Surrogate-model predictions

{"compound": "wurtzite AlN", "system": "Ca occupying one Al site and As occupying one N site side by side", "method": "ML-estimated HSE06", "remark": "shallow levels aren't counted", "energy of the +3/+2 transition above the valence band top [eV]": 0.9}
{"compound": "zinc-blende GaAs", "space_group": "F-43m", "system": "S on As's site next to interstitial As", "method": "surrogate HSE06", "remark": "shallow levels aren't counted", "thermodynamic +2/+1 level above the valence band [eV]": 0.24}
{"compound": "c-Si", "system": "N_i defect immediately neighbouring the In_Si substitutional defect", "method": "ML-predicted HSE06", "remark": "shallow levels aren't counted", "0/-1 thermodynamic level (from VBM) [eV]": 1.12}
{"compound": "crystalline InGaZnO4, with Ga and Zn ordered in rows", "system": "Mn-on-In substitution adjacent to the Si_Ga substitutional defect", "method": "ML-predicted HSE06", "remark": "shallow levels aren't counted", "location of ε(+2/+1) above the valence band edge [eV]": 0.58}
{"compound": "monoclinic HfO2", "space_group": "P21/c", "system": "La-on-Hf substitution in the first coordination shell of F on the O sublattice", "method": "ML-predicted HSE06", "remark": "shallow levels aren't counted", "ε(+1/0) above the valence band maximum [eV]": 0.51}
{"compound": "α-Al2O3", "space_group": "R-3c", "system": "Ga in place of one Al atom paired with N on the O site", "method": "ML-HSE06", "remark": "shallow levels aren't counted", "ε(+4/+3) referenced to the valence band edge [eV]": 0.11}
{"compound": "anatase (TiO2)", "system": "Hf substituting for Ti directly beside Y at a site normally held by Ti", "method": "ML-estimated HSE06", "remark": "shallow levels aren't counted", "0/-1 charge-state transition energy above the VBM [eV]": 0.96}
{"compound": "wurtzite ZnO", "system": "Mg occupying one Zn site and the F interstitial side by side", "method": "estimated HSE06", "remark": "shallow levels aren't counted", "+1/0 thermodynamic level (from VBM) [eV]": 0.2}
{"compound": "zircon-type HfSiO4", "system": "substitutional Nb on the Si site directly beside the Na_Si substitutional defect", "method": "ML-predicted HSE06", "remark": "shallow levels aren't counted", "transition level above valence band (+2/+1) [eV]": 0.89}
{"compound": "low quartz (SiO2)", "system": "complex of a Ga_Si substitution and Sn replacing a Si atom", "method": "surrogate HSE06", "remark": "shallow levels aren't counted", "0/-1 thermodynamic level (from VBM) [eV]": 1.58}
{"compound": "3C-SiC", "space_group": "F-43m", "system": "Be on Si's site next to Pt on Si's site", "method": "ML-predicted HSE06", "remark": "shallow levels aren't counted", "transition level for -1/-2 relative to the VBM [eV]": 1.36}
{"compound": "β-Si3N4", "space_group": "P63/m", "system": "silicon substituting for nitrogen next to a chromium interstitial", "method": "ML-estimated HSE06", "remark": "shallow levels aren't counted", "0/-1 level relative to the VBM [eV]": 4.3}